Estimated by a model fitted to DFT

Calculations on a nearest-neighbor C_i–N_i pair in gallium nitride with ML-estimated HSE yield a binding energy of the complex (energy cost of separating the pair) for (C_i–N_i)^{+2} from C_i^{+1} + N_i^{+1} of 1.63 eV.
With ML-HSE, we obtain for a nearest-neighbor Cl_Si–I_Si pair in 4H-silicon carbide (P6_3mc, No. 186) (remark: shallow levels aren't counted) a (−1/−2) thermodynamic transition level above the valence band edge of 2.93 eV.
Calculations on a nearest-neighbor La_Hf–Fe_i pair in monoclinic hafnium oxide with surrogate HSE yield a binding energy of the complex (energy cost of separating the pair) for (La_Hf–Fe_i)^{-2} from La_Hf^{-1} + Fe_i^{-1} of 0.19 eV.
With ML-predicted HSE, we obtain for C on O's site next to Cu on Zr's site in monoclinic ZrO2 (P21/c) a binding energy of the complex (energy cost of separating the pair) for (C_O–Cu_Zr)^{-5} from C_O^{-2} + Cu_Zr^{-3} of -0.95 eV.
With ML-r²SCAN, we obtain for interstitial tungsten diffusion in rhombohedral yttrium oxyfluoride (R-3m, No. 166) (charge state +4) a migration barrier of 2.27 eV.
With ML-estimated HSE, we obtain for a nearest-neighbor K_i–Si_i pair in silicon a binding energy of the complex (energy cost of separating the pair) for (K_i–Si_i)^{+1} from K_i^{+1} + Si_i^{0} of 0.61 eV.
Calculations on a nearest-neighbor Ca_In–Fe_In pair in cubic indium oxide with ML-estimated HSE (remark: shallow levels aren't counted) yield a (0/−1) thermodynamic transition level above the valence band edge of 1.12 eV.
Calculations on interstitial nitrogen diffusion in rhombohedral lanthanum aluminate (R-3c, No. 167) (charge state -3) with estimated r²SCAN yield a migration barrier of 1.7 eV.
With ML-HSE, we obtain for W migration by the interstitial mechanism in ZnTe (F-43m) (zinc-blende, charge +6) a migration barrier of 1.96 eV.
Calculations on W on Hf's site next to Zn on Hf's site in HfZrO4 (Pc) (an ordered alloy) with surrogate HSE yield a binding energy of the complex (energy cost of separating the pair) for n-type limit, EF = Ec of -0.97 eV.
Calculations on a nearest-neighbor S_O–Na_i pair in α-alumina (R-3c, No. 167) with surrogate HSE yield a binding energy of the complex (energy cost of separating the pair) for (S_O–Na_i)^{-1} from S_O^{0} + Na_i^{-1} of 0.66 eV.
With surrogate HSE, we obtain for Pd migration by the interstitial mechanism in ZnSe (F-43m) (zinc-blende, charge +2) a migration barrier of 0.78 eV.